Task: estimate the ML model of a learned potential result for glassy Si$_{32.7}$Sr$_{4.5}$O$_{49}$N$_{13.8}$.
Answer: density ρ 2.73 g/cm³

Q: What does ML-r2SCAN+rVV10 with HSE06 band edges give for Ti on Hg's site in HgCd7Si8As4P12 in P1 (remark: further charges may be stable)?
A: The transition level ε(−/0) measured from the VBM is 1.94 eV.

Task: estimate the ML-r2SCAN+rVV10 result for Y$_{3}$AlSb$_{4}$ in #62.
Answer: predicted E$_{gap}$ 0.00 eV

Task: estimate the ML-DFT-r2SCAN result for a dilute W dopant in Hf (hafnium metal) in #194.
Answer: solution energy relative to the elemental solute 1.38 eV

Task: estimate the ML-DFT-r2SCAN result for V$_{12}$RhPt$_{3}$ in #47.
Answer: ħω_p 2.44 eV

Task: estimate the ML-HSE06+SOC result for GaAs0.75Sb0.25/Ge on Si(001) (remark: this method failed a lab check).
Answer: electron barrier from GaAs$_{0.75}$Sb$_{0.25}$ into Ge 0.04 eV

Task: estimate the ML-r2SCAN with HSE06 band edges result for a potassium dopant on a barium site (KBa) in Ruddlesden–Popper Ba$_{3}$Zr$_{2}$O$_{7}$ (remark: further charges may be stable).
Answer: transition level ε(−/0) measured from the VBM 0.80 eV

Q: What does ML-r2SCAN+rVV10 give for glassy Hf$_{28.52}$Mg$_{6.77}$La$_{0.36}$O$_{64.35}$ (remark: a learned potential made the glass)?
A: The modulus of elasticity in tension is 147 GPa.